HgSb2 (P4_32_12) was studied in ML-r2SCAN+rVV10, where its formation energy per atom equals 0.06 eV atom⁻¹.
Within ML-r2SCAN meta-GGA, ScV2In5Pt8O6 (C2) is found to have a formation energy per atom of -1.37 eV atom⁻¹.
A (20-23) slab of Y2Be3Zn (P6_3/mmc) was studied in ML-DFT (PBEsol), where its E_surf equals 1.37 J/m2.
SnO(001)/AgAlSe2(110) was studied in ML-r2SCAN+rVV10 with HSE06 band edges, where its valence band step from AgAlSe2 to SnO equals 1.10 eV.
Within ML-r2SCAN with HSE06 band edges, Fe3Ga on AlGaN2(000-1) (remark: this method failed a lab check) is found to have an electron Schottky barrier of 1.97 eV.
Ca5HgCl12 (C2/m) was studied in ML-r2SCAN+rVV10, where its hole mass equals 4.2 m0.
A (015) slab of CaY5Pd6 (Immm) was studied in ML-RPBE, where its O adsorption energy (RPBE) equals -1.91 eV.
The (Ga_In + In_Ga) defect complex in InGa3O6 (Cm) (charge: 0) was studied in ML-r2SCAN meta-GGA, where its total energy change on exchanging the positions of two nearby atoms equals 0.06 eV.